| compound | space group | case | functional | remark | (1-/0) defect level above the top of the valence band [eV] |
|---|---|---|---|---|---|
| As₂S₆O₂₁ | P1̄ | C substituting for As (CAs) | ML-r2SCAN+rVV10 with HSE06 band edges | further charges may be stable | 2.5 |
| ScBi₃Se₆ | P2₁/m | Pb substituting for Bi (PbBi) | ML-r2SCAN+rVV10 with HSE06 band edges | further charges may be stable | 0.0 |
| La₄Al₂O₉ | P2₁/c | Ti substituting for Al (TiAl) | ML-DD-RSH-CAM | further charges may be stable | 6.3 |
| chalcopyrite GaAlP₂ | - | O substituting for P (OP) | ML-hybrid DFT (HSE06) | further charges may be stable | 1.7 |
| MgBeSn₂P₄ | I4̄ | Al substituting for Sn (AlSn) | ML-r2SCAN with HSE06 band edges | further charges may be stable | 0.0 |
| Y2(CN2)3 | R-3c | Mg on Y's site | ML-hybrid DFT (HSE06) | further charges may be stable | 0.7 |
| C₇H₅FO₃ | P2₁/c | F vacancy (VF) | ML-hybrid DFT (HSE06) | further charges may be stable | 3.1 |
| Cu₂CdSnS₄ | I4̄2m | Cs substituting for Cd (CsCd) | ML-r2SCAN with HSE06 band edges | further charges may be stable | 0.2 |
| Mg2Si2As3P | C2 | As vacancy | ML-DD-RSH-CAM | further charges may be stable | 1.1 |
| Sr2TiO4 | P21/c | O vacancy | ML-hybrid DFT (HSE06) | further charges may be stable | 5.4 |
| antifluorite Be₂C | - | Li substituting for Be (LiBe) | ML-DD-RSH-CAM | further charges may be stable | 0.0 |
| Ca₄Mg₃Zn₃Te₈Se₂ | I4̄m2 | Te vacancy (VTe) | ML-DD-RSH-CAM | further charges may be stable | 2.5 |
| CdAlSbTe | R3m | Si on Sb's site | ML-r2SCAN+rVV10 with HSE06 band edges | further charges may be stable | 0.1 |
| Cu₃P₄S₃Br₃ | Pnma | Se substituting for Br (SeBr) | ML-hybrid DFT (HSE06) | further charges may be stable | 1.2 |
| CuMg₂GaS₄ | I4̄2m | S vacancy (VS) | ML-DD-RSH-CAM | further charges may be stable | 3.8 |
| SrZn₂(AsO₄)₂ | P2₁/c | Sn substituting for Sr (SnSr) | ML-r2SCAN with HSE06 band edges | further charges may be stable | 4.6 |
| ZnSiN2 | Pna21 | Rh on N's site | ML-r2SCAN with HSE06 band edges | further charges may be stable | 3.2 |
| Ga₈GeAs₆Te | F4̄3m | As self-interstitial (Asᵢ) | ML-r2SCAN with HSE06 band edges | further charges may be stable | 0.6 |
| Ca₄V₃AsO₁₄ | P1̄ | As vacancy (Vac_As) | ML-hybrid DFT (HSE06) | further charges may be stable | 2.1 |
| SrBi₂Nb₂O₉ | Cmc2₁ | Ti substituting for Nb (TiNb) | ML-r2SCAN with HSE06 band edges | further charges may be stable | 0.8 |
| BeZnSi₂As₄ | I4̄ | Ge substituting for Si (GeSi) | ML-hybrid DFT (HSE06) | further charges may be stable | 1.8 |
| PtO₂N₂ | R3̄m | interstitial H (Hᵢ) | ML-DD-RSH-CAM | further charges may be stable | 3.6 |
| MgZnO2 | Pna21 | Zn vacancy | ML-hybrid DFT (HSE06) | further charges may be stable | 1.2 |
| anosovite-type Ta₃N₅ | - | W substituting for Ta (WTa) | ML-hybrid DFT (HSE06) | further charges may be stable | 2.4 |
| BaScBSe₄ | P2₁/m | Sc vacancy (VSc) | ML-hybrid DFT (HSE06) | further charges may be stable | 0.4 |
| Sr₁₂Sm₆Er₄Zn₃S₂₈O₂ | I4₁/a | Li substituting for Zn (LiZn) | ML-r2SCAN with HSE06 band edges | further charges may be stable; 4f levels left out | 0.4 |
| Bi₄O₅Br₂ | P2₁ | O vacancy (VO) | ML-hybrid DFT (HSE06) | further charges may be stable | 3.3 |
| La₂Ag₂O₂TeSe | P4mm | F substituting for O (FO) | ML-hybrid DFT (HSE06) | further charges may be stable | 2.2 |
| SiAsTe₃ | R3̄ | Sb substituting for Te (SbTe) | ML-hybrid DFT (HSE06) | further charges may be stable | 0.0 |
| YSiB₂O₅N | P1̄ | O vacancy (VO) | ML-r2SCAN with HSE06 band edges | further charges may be stable | 5.6 |
| LuSnTaO₆ | P3̄1c | Ta vacancy (VTa) | ML-hybrid DFT (HSE06) | further charges may be stable | 2.1 |
| BaTi2O5 | Pnma | N on O's site | ML-r2SCAN with HSE06 band edges | further charges may be stable | 2.0 |